Estimates for ideal, clean interfaces

Compound, Functional, Remark, W_sep [J/m^2]
SiO₂(110) (I4̄2d) on tetragonal K₂PdCl₄(001), estimated r2SCAN+rVV10, -, 0.51
orthorhombic BiNbO₄(010) on orthorhombic LaRhO₃(110), estimated r2SCAN+rVV10, -, 1.34
TiSi₂(021) (Cmcm) on tetragonal TaAs(103), estimated r2SCAN+rVV10, -, 2.85
R3m InSe(0001) on P-3m1 SnS2(0001), estimated r2SCAN+rVV10, -, 0.2
R3m InSe(0001) on C2/c SrAl4O7(110), estimated r2SCAN+rVV10, -, 0.42
Fd-3m C(111) on Fm-3m Xe(110), estimated r2SCAN+rVV10, -, 0.26
cubic Nb₃Ge(111) on trigonal SnS₂(0001), estimated r2SCAN+rVV10, this method failed a lab check: work of separation, 3.46
Al₃Sc(111)/CoSi(001), estimated r2SCAN+rVV10, "this method has passed no lab check, and failed one on pairs that react", 3.01
cubic LaS(100) on cubic Cu₁₅Si₄(100), estimated r2SCAN+rVV10, -, 1.72
hexagonal Tl(101̄1) on orthorhombic Ta₅B₆(010), estimated r2SCAN+rVV10, -, 1.75
cubic FeRh(110) on cubic AlSb(110), estimated r2SCAN+rVV10, this method failed a lab check: work of separation, 2.14
cubic YPd₃(111) on cubic NiAl(110), estimated r2SCAN+rVV10, -, 3.16
Cmcm ScSi(010) on Immm Nb3B4(001), estimated r2SCAN+rVV10, -, 2.95
Be(0001)/PtCoO₂(011̄2), estimated r2SCAN+rVV10, "this method has passed no lab check, and failed one on pairs that react", 3.04
cubic AuZn(100) on hexagonal K₃As(0001), estimated r2SCAN+rVV10, this method failed a lab check: work of separation, 1.07
Pt(001)/rock salt-type TaN(110), estimated r2SCAN+rVV10, "this method has passed no lab check, and failed one on pairs that react", 4.5
Fm-3m Al(110) on Pnma NdGaO3(001), estimated r2SCAN+rVV10, this method failed a lab check: work of separation, 1.88
monoclinic Cu₂SiSe₃(010) on tetragonal Cu₂HgGeS₄(110), estimated r2SCAN+rVV10, -, 0.85
Li(110)/BeAl₂O₄(100), estimated r2SCAN+rVV10, this method failed a lab check: a work of adhesion's change between two substrates, 2.08
cubic ThTe(110) on trigonal Mg₃Sb₂(0001), estimated r2SCAN+rVV10, this method failed a lab check: work of separation, 1.24
orthorhombic YSi(001) on tetragonal Sn(100), estimated r2SCAN+rVV10, -, 1.51
rhombohedral Ba₂NF(101̄4) on tetragonal LaCuOS(102), estimated r2SCAN+rVV10, -, 1.05
R-3m Ti5Al2C3(0001) on Fd-3m LaRh2(110), estimated r2SCAN+rVV10, -, 4.13
hexagonal RhTe(101̄1) on tetragonal Hf₃Te₂(001), estimated r2SCAN+rVV10, -, 0.72